Machine-learning estimates, not calculations

Compound & Space group & Case & Method & Binding energy E$_{b}$ (E$_{F}$ = E$_{v}$ + E$_{g}$/2, positive = bound) [eV] \\
\hline
monoclinic ZrO$_{2}$ & #14 & tungsten-yttrium pair (W$_\text{Zr}$–Y$_\text{Zr}$) & estimated HSE06 hybrid DFT & 0.58 \\